Values estimated by a neural network for known or invented materials

melt-quenched amorphous As–Sb–S (47 at.% As, 7 at.% Sb and 46 at.% S) by ML-HSE06 (remark: a learned potential made the glass) → predicted gap without tail states 2.3 eV
melt-quenched amorphous MgLaSiScOx (Mg:La:Si:Sc = 44:36:15:5) by ML-r2SCAN (remark: a learned potential made the glass) → predicted E_g including tail states 4.0 eV
amorphous Y58As39Ti3 oxynitride with 35% N by ML-r2SCAN (remark: a learned potential made the glass) → predicted E_g including tail states 2.8 eV
melt-quenched amorphous YAlSiOx (Y:Al:Si = 61:23:16) by ML-r2SCAN (remark: a learned potential made the glass) → predicted E_g including tail states 4.3 eV
melt-quenched amorphous Ge–Si–Te (11 at.% Ge, 15 at.% Si and 74 at.% Te) by ML-r²SCAN+D3 (remark: a learned potential made the glass) → predicted gap without tail states 1.1 eV
melt-quenched amorphous As–Se (46 at.% As and 54 at.% Se) by ML-r²SCAN+D3 (remark: a learned potential made the glass) → predicted gap without tail states 1.7 eV
melt-quenched amorphous Al–Ge–As–S (25 at.% Al, 11 at.% Ge, 35 at.% As and 29 at.% S) by ML-r²SCAN+D3 (remark: a learned potential made the glass) → predicted gap without tail states 1.9 eV
melt-quenched amorphous Ge–Sb–Te–Se (35 at.% Ge, 17 at.% Sb, 29 at.% Te and 19 at.% Se) by ML-r²SCAN+D3 (remark: a learned potential made the glass) → predicted gap without tail states 1.1 eV
melt-quenched amorphous Ge–Te–Se (7 at.% Ge, 79 at.% Te and 14 at.% Se) by ML-r²SCAN+D3 (remark: a learned potential made the glass) → predicted gap without tail states 0.9 eV
melt-quenched amorphous SiYSrTiOx (Si:Y:Sr:Ti = 41:27:24:8) by ML-HSE06 (remark: a learned potential made the glass) → predicted E_g including tail states 4.8 eV
amorphous As79Ta21 oxide by ML-HSE06 (remark: a learned potential made the glass) → predicted E_g including tail states 4.4 eV
melt-quenched amorphous Ge–Te–S (20 at.% Ge, 9 at.% Te and 71 at.% S) by ML-r²SCAN+D3 (remark: a learned potential made the glass) → predicted gap without tail states 2.0 eV